Estimated by a model fitted to DFT

Compound & Theory & Remark & W$_{sep}$ [J/m²] \\
\hline
orthorhombic BiTi$_{8}$O$_{7}$(010)/rhombohedral TlSbTe$_{2}$(0001) interface & estimated r2SCAN+rVV10 & this method failed a lab check: work of separation & 0.5 \\
hexagonal LaCu$_{2}$(10$\bar{1}$0)/tetragonal TiH$_{2}$(101) interface & estimated r2SCAN+rVV10 & - & 1.8 \\
rhombohedral ZnPdF$_{6}$(12$\bar{3}$2)/wurtzite CuI(10$\bar{1}$0) interface & estimated r2SCAN+rVV10 & - & 0.8 \\
hexagonal MgB$_{2}$(10$\bar{1}$1)/cubic NdSe(100) interface & estimated r2SCAN+rVV10 & - & 1.4 \\
P-6m2 MoP(0001) on I-42d CdGeAs2(110) & estimated r2SCAN+rVV10 & this method failed a lab check: work of separation & 3.3 \\
hexagonal Nb$_{3}$S$_{4}$(10$\bar{1}$0)/orthorhombic CaH$_{2}$(100) interface & estimated r2SCAN+rVV10 & this method failed a lab check: work of separation & 1.4 \\
cubic CoSi(100)/anti-Ruddlesden–Popper Ca$_{4}$Bi$_{2}$O(001) interface & estimated r2SCAN+rVV10 & this method failed a lab check: work of separation & 1.3 \\
cubic ZrO$_{2}$(110)/monoclinic YTaO$_{4}$(001) interface & estimated r2SCAN+rVV10 & - & 1.7 \\